{"compound": "TiNbV4Ir2O12", "space_group": "P1", "system": "temperature: 300 K", "method": "ML-r2SCAN+U", "four-phonon percentage of the total scattering rate of heat-carrying phonons": 3.28}
{"compound": "MoGe4", "space_group": "Cm", "system": "neutral Mo monovacancy (VMo), Mo-rich growth conditions", "method": "ML-r2SCAN", "formation energy before geometry optimization [eV]": 2.66}
{"compound": "Y2OSe2", "space_group": "P21/c", "system": "substitutional As on the Se site (AsSe)", "method": "ML-HSE06", "remark": "further charges may be stable", "(0/1+) donor level below the conduction band [eV]": 2.04}
{"compound": "LaSnP3", "space_group": "P21/c", "system": "substitutional S on the P site (SP)", "method": "ML-HSE06", "remark": "further charges may be stable", "(0/1+) donor level below the conduction band [eV]": 0.02}